Estimates for ideal, clean interfaces

Q: What does ML-estimated r2SCAN+rVV10 give for hexagonal TaSi2(10-10) on a tetragonal TiAl(110) substrate?
A: The W_sep is 3.4 J/m2.

Q: What does ML-estimated r2SCAN+rVV10 give for cubic ScPt(111) on a cubic PtAl(111) substrate?
A: The W_sep is 3.42 J/m2.

Q: What does ML-estimated r2SCAN+rVV10 give for I4/mcm Mo5Si3(110) on Immm LiC(011) (remark: this method failed a lab check: work of separation)?
A: The W_sep is 1.78 J/m2.

Q: What does ML-estimated r2SCAN+rVV10 give for tetragonal TiAl(110) on a cementite-type Cr3C(011) substrate?
A: The W_sep is 4.41 J/m2.

Task: estimate the ML-estimated r2SCAN+rVV10 result for rock-salt CdO(100) on a tetragonal AgTcO4(001) substrate.
Answer: W_sep 0.55 J/m2

Q: What does ML-estimated r2SCAN+rVV10 give for hexagonal SrPd5(10-10) on a M-LiTa3O8(010) substrate (remark: this method failed a lab check: work of separation)?
A: The W_sep is 1.58 J/m2.

Task: estimate the ML-estimated r2SCAN+rVV10 result for Na(110)/AlF3(11−20) (rhombohedral trifluoride type) (remark: this method failed a lab check: a work of adhesion's change between two substrates).
Answer: W_sep 0.58 J/m2

Q: What does ML-estimated r2SCAN+rVV10 give for Ir(111)/CaO(110) (rock salt type) (remark: this method failed a lab check: a work of adhesion's change between two substrates)?
A: The W_sep is 1.67 J/m2.